Estimates, from a fitted model

Columns: ML-estimated Young's modulus [GPa]; ML-estimated bulk modulus [GPa]
cubic Al0.8Co6.32Mo0.792Cr0.088 (Pm-3m, cubic): 247 195
La3GeBi5: 63 58
SiC1.017B0.0135Te0.0015: 423 212
Cu12Ga3Y3Ca2: 100 87
Ta0.97Nb0.03C0.99: 512 345
Nb2GeO: 213 192
Sm2Hf2O7: 235 175
Zn9Hf2B6O22: 132 126
monoclinic W2Ni3O9 (P21/m, monoclinic): 192 167
Ni4ZrB4N: 291 236
cubic Ti0.44Ta0.48V0.072Cr0.008C (Fm-3m, cubic): 508 289
CuCdS2: 54 69
GdSn1.5Ge0.5: 88 63
tetragonal Zr2.47Ni2Al0.53 (P42/mnm, tetragonal): 119 128
Co4BaSb10Si2: 133 95